Estimated by a model fitted to DFT

| Compound | Symmetry | System | Method | Remark | Result |
|---|---|---|---|---|---|
| polar orthorhombic HfO2 | - | substitutional Y on the Hf site in the first coordination shell of a single Fe interstitial | surrogate HSE06 | shallow levels aren't counted | thermodynamic charge transition level (-1/-3) from the valence band 5.52 eV |
| β-Ga2O3 | - | F_O-Mn_i pair | estimated HSE06 | shallow levels aren't counted | transition level above valence band (+3/+2) 2.21 eV |
| alpha-Al2O3 | R-3c | Te substituting for O paired with Hf on the Al sublattice at nearest-neighbour distance | ML-estimated HSE06 | shallow levels aren't counted | ε(0/-1) referenced to the valence band edge 6.95 eV |
| wurtzite AlN | P63mc | complex of Fe substituting for Al and a Cl_i interstitial | estimated HSE06 | shallow levels aren't counted | -1/-2 ionization level above the VBM 4.06 eV |
| alpha-quartz SiO2 | - | Li substituting for Si next to Sn on the Si sublattice | surrogate HSE06 | shallow levels aren't counted | transition level above valence band (0/-1) 2.03 eV |